Estimated by a model fitted to DFT

## cubic ZrC (100)/sulvanite-type Cu₃TaTe₄ (100) interface
ML-estimated r2SCAN+rVV10 results
remark: this method failed a lab check: work of separation
work of separation: 0.9 J/m^2

## tetragonal RuIn₃ (001)/cubic MgTe₂ (100) interface
ML-estimated r2SCAN+rVV10 results
work of separation: 1.6 J/m^2

## orthorhombic ScGe₂ (010)/monoclinic ZrTe₃ (101̄) interface
ML-estimated r2SCAN+rVV10 results
work of separation: 1.6 J/m^2

## cubic Fe (110)/hexagonal Be (0001) interface
ML-estimated r2SCAN+rVV10 results
work of separation: 4.8 J/m^2

## cubic Sc₃InN (110)/rhombohedral BiAlO₃ (112̄0) interface
ML-estimated r2SCAN+rVV10 results
remark: this method failed a lab check: work of separation
work of separation: 3 J/m^2

## hexagonal perovskite Ba₅Nb₄O₁₅ (0001)/rhombohedral RbTmO₂ (0001) interface
ML-estimated r2SCAN+rVV10 results
work of separation: 0.7 J/m^2

## Fm-3m Pt(100) on R-3c MgCO3(10-14)
ML-estimated r2SCAN+rVV10 results
remark: this method failed a lab check: work of separation
work of separation: 0.6 J/m^2

## Fm-3m K2PtCl6(100) on Pmn21 AgCd2GaS4(100)
ML-estimated r2SCAN+rVV10 results
work of separation: 0.3 J/m^2

## rutile-type RuO₂ (100)/pyrite-type PdAs₂ (110) interface
ML-estimated r2SCAN+rVV10 results
work of separation: 1.9 J/m^2

## tetragonal CaO₂ (001)/cubic ScPdSb (100) interface
ML-estimated r2SCAN+rVV10 results
work of separation: 0.7 J/m^2

## Fm-3m NiO(100) on I4/mcm Ba3TiS5(001)
ML-estimated r2SCAN+rVV10 results
work of separation: 0.7 J/m^2

## cubic BaMoO₃ (110)/cubic Laves phase NdPt₂ (100) interface
ML-estimated r2SCAN+rVV10 results
work of separation: 2.1 J/m^2